Estimates for ideal, clean interfaces

Task: estimate the ML-predicted r2SCAN+rVV10 result for CdS(100) (F-43m) with a ZnAl2O4(100) (Fd-3m) overlayer.
Answer: work of separation 2.1 J m⁻²

Q: What does ML-predicted r2SCAN+rVV10 give for Sr(001) on YTaO4(010) (M′-fergusonite structure) (remark: this method failed a lab check: a work of adhesion's change between two substrates)?
A: The work of separation is 0.9 J m⁻².

Q: What does ML-predicted r2SCAN+rVV10 give for I-43d Y2C3(110) on P63/mmc Zn(0001)?
A: The work of separation is 1.8 J m⁻².

Q: What does ML-predicted r2SCAN+rVV10 give for P63/mmc NiAs(10-11) on Pbam Y4C5(100)?
A: The work of separation is 2.1 J m⁻².

Q: What does ML-predicted r2SCAN+rVV10 give for CuPd(110) on MoSi2(110) (molybdenum disilicide structure) (remark: this method has passed no lab check, and failed one on pairs that react)?
A: The work of separation is 3.8 J m⁻².

Q: What does ML-predicted r2SCAN+rVV10 give for Ir2P(110) (Fm-3m) with a Ta3AlC2(0001) (P63/mmc) overlayer?
A: The work of separation is 5.4 J m⁻².

Q: What does ML-predicted r2SCAN+rVV10 give for Cr(110) deposited on ReB2(10−10) (rhenium diboride structure) (remark: this method has passed no lab check, and failed one on pairs that react)?
A: The work of separation is 5.3 J m⁻².

Q: What does ML-predicted r2SCAN+rVV10 give for ScTaO4(110) (P2/c) with a Ta2C(10-10) (P-3m1) overlayer (remark: this method failed a lab check: work of separation)?
A: The work of separation is 3 J m⁻².